Estimates for ideal, clean interfaces

Within ML-r2SCAN+rVV10, Pm-3m BaZrO3(110) on Pca21 PtGeSe(010) is found to have an interfacial work of separation of 0.53 J/m².